Approximate values from a learned model for real and hypothetical materials (not calculations):

[an ML model of a dielectric-dependent hybrid + spin-orbit coupling] interface of YInO₃ with BaSn₀.₂₅Ti₀.₇₅O₃ (substrate: SrZr₀.₂₅Ti₀.₇₅O₃(001)) (remark: this method failed a lab check): ΔE_v (YInO₃ relative to BaSn₀.₂₅Ti₀.₇₅O₃) = 0.15 eV
[an ML model of a dielectric-dependent hybrid + spin-orbit coupling] interface of LaLuO₃ with PbZrO₃ (substrate: SrSn₀.₇₅Ti₀.₂₅O₃(001)) (remark: this method failed a lab check): ΔE_v (LaLuO₃ relative to PbZrO₃) = -0.28 eV
[an ML model of a dielectric-dependent hybrid + spin-orbit coupling] interface of SrSnO₃ with La₀.₅Y₀.₅ScO₃ (substrate: SrTiO₃(001)) (remark: this method failed a lab check): ΔE_v (SrSnO₃ relative to La₀.₅Y₀.₅ScO₃) = -0.86 eV
[an ML model of a dielectric-dependent hybrid + spin-orbit coupling] β-Al1.5Ga0.5O3/β-AlIn0.25Ga0.75O3 on β-AlIn0.25Ga0.75O3(−201) (remark: this method failed a lab check): ΔE_v (β-Al₁.₅Ga₀.₅O₃ relative to β-AlIn₀.₂₅Ga₀.₇₅O₃) = -0.35 eV